Estimates for ideal, clean interfaces

surrogate r2SCAN+rVV10 predicts that a film of P6₃/mmc MoS₂(0001) on I4̄ InPS₄(100) has a work of separation W_sep of 0.19 J/m².

surrogate r2SCAN+rVV10 gives a film of I4/mmm TiGa₃(001) on Fm3̄m Co(111) a work of separation W_sep of 3.97 J/m².

surrogate r2SCAN+rVV10 gives a film of P2₁2₁2 Pd₇Se₄(110) on Cmcm SrSn(111) a work of separation W_sep of 1.9 J/m².

surrogate r2SCAN+rVV10 gives R-3m MoB2(10-11) on F-43m AlSb(110) (remark: this method failed a lab check: work of separation) a work of separation W_sep of 2.12 J/m².

surrogate r2SCAN+rVV10 predicts that a film of F4̄3m CuI(100) on Cmce Bi₂TeO₆(110) has a work of separation W_sep of 0.62 J/m².

surrogate r2SCAN+rVV10 gives a film of Fm3̄m Al(111) on Fd3̄m Si(110) (remark: this method failed a lab check: work of separation) a work of separation W_sep of 1.85 J/m².

surrogate r2SCAN+rVV10 gives a film of I4/mmm NbPd₃(001) on Fd3̄m Pd₁₃Te₃(100) a work of separation W_sep of 4.29 J/m².

surrogate r2SCAN+rVV10 gives P63/mmc Ti3SiC2(10-12) on P4/mmm TiAlN2(001) [rock salt (100)] a work of separation W_sep of 2.55 J/m².

surrogate r2SCAN+rVV10 gives a film of P6₃22 Ni₃N(0001) on P6₃/mmc BN(0001) (remark: this method failed a lab check: work of separation) a work of separation W_sep of 0.39 J/m².

surrogate r2SCAN+rVV10 predicts that a film of P4₂/mnm MgSb₂O₆(100) on Fm3̄m NaBr(100) has a work of separation W_sep of 0.36 J/m².

surrogate r2SCAN+rVV10 predicts that a film of Fm3̄m Ni(110) on I4₁/amd YPO₄(110) (remark: this method failed a lab check: work of separation) has a work of separation W_sep of 1.01 J/m².

surrogate r2SCAN+rVV10 gives a film of P3̄m1 Sm₂O₂S(0001) on Cmce P(010) a work of separation W_sep of 0.37 J/m².

surrogate r2SCAN+rVV10 predicts that a film of Fm3̄m ThN(100) on P3̄1c Ti₃O(0001) has a work of separation W_sep of 2.74 J/m².

surrogate r2SCAN+rVV10 gives P42/mnm TaO2(100) on Fm-3m Au(100) a work of separation W_sep of 0.98 J/m².

surrogate r2SCAN+rVV10 gives a film of Fm3̄m TbAs(100) on P6/mmm YSi₂(112̄0) a work of separation W_sep of 1.08 J/m².

surrogate r2SCAN+rVV10 predicts that a film of P4₁2₁2 Ti₅Si₄(100) on R3̄m RbErO₂(0001) (remark: this method failed a lab check: work of separation) has a work of separation W_sep of 0.44 J/m².